Formula	Symmetry	Method	Hole effective mass m_p* [m_e]
Ga₃P₄	#5	ML-r²SCAN+rVV10	0.73
MoNbRbO₆	#143	ML-r2SCAN	6.6
Hg₃CdZn₂S₆	#160	ML-r²SCAN+rVV10	0.84
Nb₇FeLi₂₄O₂₈	#1	ML-r2SCAN	16.6